ML-r2SCAN+rVV10 with HSE06 band edges gives Si-terminated La$_2$SiO$_5$(010) with a Bi(0001) overlayer a Schottky barrier height for electrons of 2.64 eV.
ML-r2SCAN+rVV10 predicts that KMgH$_3$(100) deposited on TlInS$_2$(10$\bar{1}$2), lattice match 2 (remark: this method failed a lab check) has a W$_{sep}$ of 0.65 J m-2.